Formula  Functional  Remark  Result
YCuS$_2$(101) on As$_2$Te$_3$(001)  ML-r2SCAN+rVV10 with HSE06 band edges  -  valence offset (film less substrate) -0.82 eV
amorphous tantalum-zirconium-strontium (45 at.% Ta, 32 at.% Zr and 23 at.% Sr)  ML-r²SCAN  a learned potential made the glass; the modulus is about 15% above a fully relaxed glass's  Young's modulus 44.9 GPa